Machine-learning estimates, not calculations

Q: What does ML-predicted r2SCAN+rVV10 give for VTc(111)/PtGe(101)?
A: The work of separation (WoS) is 4.34 J/m².

Task: estimate the ML-predicted r2SCAN+rVV10 result for ZrB12(110)/Al(111).
Answer: work of separation (WoS) 2.57 J/m²

Q: What does ML-predicted r2SCAN+rVV10 give for I41/amd YSi2(001) on Pnma BiCuS2(001) (remark: this method failed a lab check: work of separation)?
A: The work of separation (WoS) is 0.89 J/m².

Q: What does ML-predicted r2SCAN+rVV10 give for Au(111)/Bi3Se4(0001)?
A: The work of separation (WoS) is 0.69 J/m².

Task: estimate the ML-predicted r2SCAN+rVV10 result for Im-3m Cr(100) on I4/mmm Ba2SnO4(001) (remark: this method failed a lab check: work of separation).
Answer: work of separation (WoS) 0.94 J/m²

Task: estimate the ML-predicted r2SCAN+rVV10 result for Bi4Se3(0001)/Mg2Ge(111) (remark: this method failed a lab check: work of separation).
Answer: work of separation (WoS) 0.87 J/m²

Task: estimate the ML-predicted r2SCAN+rVV10 result for Ir2P(111)/HfRu(100).
Answer: work of separation (WoS) 5.03 J/m²

Task: estimate the ML-predicted r2SCAN+rVV10 result for Ni3N(10-11)/TaSb2(10-1).
Answer: work of separation (WoS) 2.79 J/m²

Task: estimate the ML-predicted r2SCAN+rVV10 result for Imm2 Cu2GeTe3(121) on Fd-3m LaRu2(111).
Answer: work of separation (WoS) 2.54 J/m²

Q: What does ML-predicted r2SCAN+rVV10 give for Sn(100)/NaN3(11-20) (remark: this method failed a lab check: work of separation)?
A: The work of separation (WoS) is 0.29 J/m².

Q: What does ML-predicted r2SCAN+rVV10 give for LaRh2(111)/Ge(111) (remark: this method failed a lab check: work of separation)?
A: The work of separation (WoS) is 2.41 J/m².

Task: estimate the ML-predicted r2SCAN+rVV10 result for Co2MnSi(110)/RbSmO2(10-14) (remark: this method failed a lab check: work of separation).
Answer: work of separation (WoS) 1.03 J/m²

Q: What does ML-predicted r2SCAN+rVV10 give for V(100)/tetragonal PbTiO3(100) (remark: this method failed a lab check: work of separation)?
A: The work of separation (WoS) is 3.08 J/m².

Task: estimate the ML-predicted r2SCAN+rVV10 result for Zr2InN(10-10)/HfS2(0001) (remark: this method failed a lab check: work of separation).
Answer: work of separation (WoS) 1.16 J/m²

Q: What does ML-predicted r2SCAN+rVV10 give for Ru(0001)/Pt3Si(10-1)?
A: The work of separation (WoS) is 3.92 J/m².

Task: estimate the ML-predicted r2SCAN+rVV10 result for Ir(001) on AlN(10−10) (wurtzite structure) (remark: this method failed its lab check).
Answer: interfacial cleavage energy 3.36 J/m²